We used a machine-learned model to estimate what the named method would give for every value below; these are not calculations or measurements. Some random noise has been added.

ML-predicted HSE06 puts the association energy (energy released on pairing) for neutral pair from neutral constituents for a rhenium-on-cadmium substitution neighboring titanium in an interstitial position in CdTe at 2.4 eV.
The short answer is that the ML-predicted HSE06 neutral-interstitial binding energy for a single Ni interstitial attached to a vacancy decorated with one Ga on adjacent substitutional sites in diamond-cubic Ge (Fd-3m) is 3.46 eV.
For the binding energy (positive if they attract) (between neutral defects) of Sn on Ge's site next to interstitial B in alpha-quartz GeO2 (P3121), ML-predicted HSE06 yields 1.6 eV.
The ML-predicted r2SCAN energy of segregation (dopant at the optimal interface site minus dopant in the semiconductor) for a single S atom replacing Ge placed at the Gd₃Si₅-on-germanium(111) interface (remark: an idealized interface) is -3.36 eV.
Going by ML-predicted r2SCAN+rVV10, the relaxed adhesion energy (work per area to split the interface, minimized over which surface keeps the impurity) for a film of titanium nitride (001) on hafnium carbide (001) (rock salt type) with 0.60 ML of N at the interface (remark: this method has passed no lab check, and failed one on pairs that react) should be 1.22 J m⁻².
Within ML-predicted HSE06, the binding energy of the complex (energy cost of separating the pair) for neutral defects for a complex of La on the Si site and a N interstitial (La_Si–N_i) in zincblende Si0.5Ge0.5 (ordered alloy structure) comes to 2.2 eV.
With ML-predicted HSE06, the binding energy of the complex (isolated defects minus complex) for neutral pair from neutral constituents for Ti on Si's site next to interstitial N in beta-Si3N4 (P63/m) is 1.2 eV.
As for an extra Cu atom between lattice sites held at the dopant-decorated vacancy AsV in Ge (remark: all defects neutral), the incremental interstitial binding energy with ML-predicted HSE06 comes out at 3.28 eV.
Density functional theory with ML-predicted HSE06 puts the pairing energy (> 0 is attractive) for neutral defects for C on O's site next to P on Ti's site in tetragonal SrTiO3 (I4/mcm) at about 3.32 eV.
Within the ML-predicted r2SCAN approximation, the dopant segregation energy (best interface site relative to the semiconductor interior, negative if the interface is preferred) for B substituting for Ge at the Y₂Au (relaxed from COD 2018284)/germanium(100) interface (remark: an idealized interface) takes the value -0.4 eV.
